Learned estimates of DFT results for known or invented materials:

Ti3SnO8 [Pmma], neutral Ti vacancy, titanium chemical potential at its upper limit by ML-r2SCAN+U → energy of formation 14.36 eV
Cs2Cd(SeO3)2 [P21/c], neutral O vacancy, oxygen chemical potential at its upper limit by ML-r²SCAN → energy of formation 2.63 eV
ScPd2Ir [Fm-3m], neutral Sc vacancy, scandium chemical potential at its upper limit by ML-r²SCAN → energy of formation 4.20 eV
RaTi6O11 [Cmcm], neutral O vacancy, oxygen chemical potential at its upper limit by ML-r2SCAN+U → energy of formation 6.00 eV
C8H18N4O3 [P-1], neutral H vacancy, H-rich by ML-r²SCAN → energy of formation 1.74 eV
Hf21Ge11 [Amm2], neutral Hf vacancy, hafnium chemical potential at its upper limit by ML-r²SCAN → energy of formation 1.23 eV
AgMgAsS3 [Cc], neutral As vacancy, arsenic chemical potential at its upper limit by ML-r²SCAN → energy of formation 2.47 eV
Ag2TmAlO4 [P-3m1], neutral Tm vacancy, Tm-rich by ML-r²SCAN → energy of formation 12.47 eV